Q: What does ML-r²SCAN+rVV10 give for non-crystalline SiZrBOx (Si:Zr:B = 70:25:5) (remark: a learned potential made the glass)?
A: The elastic modulus (E) is 66 GPa.

Q: What does ML-r²SCAN+rVV10 give for non-crystalline Si–Te–S (35 at.% Si, 45 at.% Te and 20 at.% S) (remark: a learned potential made the glass)?
A: The elastic modulus (E) is 16.5 GPa.

Q: What does ML-r²SCAN+rVV10 give for non-crystalline Ge–Sb–Se–S (29 at.% Ge, 25 at.% Sb, 19 at.% Se and 27 at.% S) (remark: a learned potential made the glass)?
A: The elastic modulus (E) is 27.6 GPa.

Task: estimate the ML-r²SCAN+rVV10 result for non-crystalline TaTiBOx (Ta:Ti:B = 50:26:24) (remark: a learned potential made the glass).
Answer: elastic modulus (E) 86 GPa

Q: What does ML-r²SCAN+rVV10 give for non-crystalline InSnHfOx (In:Sn:Hf = 68:25:7) (remark: a learned potential made the glass)?
A: The elastic modulus (E) is 115 GPa.

Task: estimate the ML-r²SCAN+rVV10 result for non-crystalline Hf-Mg-Al-O-N (cation ratio Hf:Mg:Al = 72:23:5, N/(N+O) = 0.48) (remark: a learned potential made the glass).
Answer: elastic modulus (E) 157 GPa

Task: estimate the ML-r²SCAN+rVV10 result for non-crystalline GaSnZnAlOx (Ga:Sn:Zn:Al = 36:29:26:9) (remark: a learned potential made the glass).
Answer: elastic modulus (E) 118 GPa

Q: What does ML-r²SCAN+rVV10 give for non-crystalline Y-Hf-La-B-O-N (cation ratio Y:Hf:La:B = 56:17:15:12, N/(N+O) = 0.12) (remark: a learned potential made the glass)?
A: The elastic modulus (E) is 103 GPa.

Task: estimate the ML-r²SCAN+rVV10 result for amorphous Sn64Mo36 oxide (remark: a learned potential made the glass).
Answer: elastic modulus (E) 87 GPa

Task: estimate the ML-r²SCAN result for amorphous Fe69P21Ti10 (remark: a learned potential made the glass; the modulus is about 15% above a fully relaxed glass's).
Answer: elastic modulus (E) 147 GPa

Task: estimate the ML-r²SCAN+rVV10 result for amorphous Mg24Sb37Ge5Se34 (remark: a learned potential made the glass).
Answer: elastic modulus (E) 37.8 GPa

Task: estimate the ML-r²SCAN+rVV10 result for non-crystalline Ca–C (16 at.% Ca and 84 at.% C, 2.826 g/cc) (remark: a learned potential made the glass).
Answer: elastic modulus (E) 324 GPa

Task: estimate the ML-r²SCAN+rVV10 result for non-crystalline Zr–W–N (80 at.% Zr, 12 at.% W and 8 at.% N, 2.169 g/cc) (remark: a learned potential made the glass).
Answer: elastic modulus (E) 87 GPa

Task: estimate the ML-r²SCAN+rVV10 result for non-crystalline BaSiMgOx (Ba:Si:Mg = 48:42:10) (remark: a learned potential made the glass).
Answer: elastic modulus (E) 54 GPa

Task: estimate the ML-r²SCAN+rVV10 result for non-crystalline C:H (49 at.% H, 1.506 g/cc) (remark: a learned potential made the glass).
Answer: elastic modulus (E) 55 GPa

Task: estimate the ML-r²SCAN result for a-Fe–Y–Si–B (55 at.% Fe, 8 at.% Y, 28 at.% Si and 9 at.% B) (remark: a learned potential made the glass; the modulus is about 15% above a fully relaxed glass's).
Answer: elastic modulus (E) 143 GPa

Task: estimate the ML-r²SCAN+rVV10 result for non-crystalline Zr-Al-O-N (cation ratio Zr:Al = 66:34, N/(N+O) = 0.3) (remark: a learned potential made the glass).
Answer: elastic modulus (E) 151 GPa

Task: estimate the ML-r²SCAN+rVV10 result for non-crystalline Ni–Hf–Si–O (54 at.% Ni, 12 at.% Hf, 30 at.% Si and 4 at.% O, 2.955 g/cc) (remark: a learned potential made the glass).
Answer: elastic modulus (E) 216 GPa

Q: What does ML-r²SCAN give for a-Ni–Mo–Si (52 at.% Ni, 36 at.% Mo and 12 at.% Si) (remark: a learned potential made the glass; the modulus is about 15% above a fully relaxed glass's)?
A: The elastic modulus (E) is 164 GPa.

Task: estimate the ML-r²SCAN+rVV10 result for non-crystalline ZnHfZrAlOx (Zn:Hf:Zr:Al = 31:27:25:17) (remark: a learned potential made the glass).
Answer: elastic modulus (E) 128 GPa

Q: What does ML-r²SCAN+rVV10 give for non-crystalline silicon hafnium oxide (Hf/(Si+Hf) = 0.43) (remark: a learned potential made the glass)?
A: The elastic modulus (E) is 83 GPa.

Q: What does ML-r²SCAN+rVV10 give for non-crystalline PbMgAlOx (Pb:Mg:Al = 44:37:19) (remark: a learned potential made the glass)?
A: The elastic modulus (E) is 57 GPa.

Q: What does ML-r²SCAN+rVV10 give for non-crystalline SiTiInOx (Si:Ti:In = 81:17:2) (remark: a learned potential made the glass)?
A: The elastic modulus (E) is 63 GPa.

Task: estimate the ML-r²SCAN result for a-Hf–Fe–Si (56 at.% Hf, 33 at.% Fe and 11 at.% Si) (remark: a learned potential made the glass; the modulus is about 15% above a fully relaxed glass's).
Answer: elastic modulus (E) 107 GPa